Estimates for ideal, clean interfaces

a ZrSe$_3$(001)/CuScO$_2$(11$\bar{2}$0) stack was studied in surrogate r2SCAN+rVV10, where its ideal work of separation equals 0.48 J/m².

P63/mmc Pt2Si3(0001) on P4/nmm HfSiS(001) was studied in surrogate r2SCAN+rVV10, where its ideal work of separation equals 0.87 J/m².

a KLaS$_2$(10$\bar{1}$4)/Na$_3$OCl(100) stack was studied in surrogate r2SCAN+rVV10, where its ideal work of separation equals 1.41 J/m².

Within surrogate r2SCAN+rVV10, a TaRu(101)/Nb$_2$Se(100) stack is found to have an ideal work of separation of 2.88 J/m².

a Tl(0001)/CsS(010) stack was studied in surrogate r2SCAN+rVV10 (remark: this method failed a lab check: work of separation), where its ideal work of separation equals 0.36 J/m².

Within surrogate r2SCAN+rVV10, La(001) on KCl(110) (rock salt structure) (remark: this method failed a lab check: a work of adhesion's change between two substrates) is found to have an ideal work of separation of 0.59 J/m².

Within surrogate r2SCAN+rVV10, a PtGe$_2$(010)/Sr$_3$Sn$_2$O$_7$(100) stack (remark: this method failed a lab check: work of separation) is found to have an ideal work of separation of 0.85 J/m².

Within surrogate r2SCAN+rVV10, Pa-3 CuS2(100) on I-42d AgAlS2(101) (remark: this method failed a lab check: work of separation) is found to have an ideal work of separation of 0.42 J/m².

Within surrogate r2SCAN+rVV10, a NbTe$_4$(111)/Pd$_2$Si(10$\bar{1}$0) stack is found to have an ideal work of separation of 1.59 J/m².

Within surrogate r2SCAN+rVV10, a SrRuO$_3$(100)/BaMgF$_4$(010) stack (remark: this method failed a lab check: work of separation) is found to have an ideal work of separation of 1.15 J/m².

Within surrogate r2SCAN+rVV10, an InTe(100)/PbF$_2$(110) stack (remark: this method failed a lab check: work of separation) is found to have an ideal work of separation of 0.33 J/m².

Within surrogate r2SCAN+rVV10, a PtIn$_2$(110)/FePd(101) stack is found to have an ideal work of separation of 2.61 J/m².

Within surrogate r2SCAN+rVV10, Fd-3m Ca2Ta2O7(100) on I41/a SrMoO4(001) is found to have an ideal work of separation of 1.2 J/m².

Within surrogate r2SCAN+rVV10, a Zr$_2$Si(001)/AuSn(10$\bar{1}$1) stack is found to have an ideal work of separation of 3.2 J/m².

a Pt(111)/YbIn(111) stack was studied in surrogate r2SCAN+rVV10, where its ideal work of separation equals 3.46 J/m².

a hexagonal C(0001)/AgCu$_2$PS$_4$(010) stack was studied in surrogate r2SCAN+rVV10 (remark: this method failed a lab check: work of separation), where its ideal work of separation equals 0.28 J/m².

the Cu(001)–InTaO$_4$(010) interface was studied in surrogate r2SCAN+rVV10 (remark: this method failed a lab check: a work of adhesion's change between two substrates), where its ideal work of separation equals 1.47 J/m².

a KNbO$_3$(010)/AlInAs$_2$(100) [zincblende (110)] stack was studied in surrogate r2SCAN+rVV10, where its ideal work of separation equals 1.39 J/m².

Within surrogate r2SCAN+rVV10, the Mo(110)–Si$_2$N$_2$O(110) interface (remark: this method failed its lab check) is found to have an ideal work of separation of 2.53 J/m².

P6/mmm YSi2(11-20) on I4/mmm TiH2(101) was studied in surrogate r2SCAN+rVV10, where its ideal work of separation equals 1.5 J/m².

Within surrogate r2SCAN+rVV10, a NiSi$_2$(111)/RuO$_2$(110) stack is found to have an ideal work of separation of 2.55 J/m².

Pm-3m RuAl(110) on I4/mmm Hf3Te2(001) was studied in surrogate r2SCAN+rVV10, where its ideal work of separation equals 1.1 J/m².

Within surrogate r2SCAN+rVV10, a PdCoO$_2$(0001)/Cu$_2$GeTe$_3$(121) stack is found to have an ideal work of separation of 2.95 J/m².

Within surrogate r2SCAN+rVV10, a LuMg(100)/La$_2$O$_2$Te(102) stack (remark: this method failed a lab check: work of separation) is found to have an ideal work of separation of 1.48 J/m².

Within surrogate r2SCAN+rVV10, a CuSe$_2$(001)/AlB$_2$(10$\bar{1}$2) stack is found to have an ideal work of separation of 2.16 J/m².

an Er(0001)/Ni$_3$Sn$_4$(100) stack was studied in surrogate r2SCAN+rVV10, where its ideal work of separation equals 3.35 J/m².

an YB$_4$(100)/LaRh(010) stack was studied in surrogate r2SCAN+rVV10, where its ideal work of separation equals 1.69 J/m².

Within surrogate r2SCAN+rVV10, Pnma Cr3C2(101) on P42/mnm CrO2(100) is found to have an ideal work of separation of 3.41 J/m².

Within surrogate r2SCAN+rVV10, a Fe$_3$O$_4$(110)/Mo$_3$Si(110) stack is found to have an ideal work of separation of 2.88 J/m².

Within surrogate r2SCAN+rVV10, a BaCO$_3$(001)/BeO(10$\bar{1}$0) stack is found to have an ideal work of separation of 0.46 J/m².

a hexagonal La(0001)/Cs$_2$PbCl$_6$(111) stack was studied in surrogate r2SCAN+rVV10 (remark: this method failed a lab check: work of separation), where its ideal work of separation equals 2.44 J/m².

Within surrogate r2SCAN+rVV10, a VB(001)/Y$_3$Ge$_4$(001) stack is found to have an ideal work of separation of 2.77 J/m².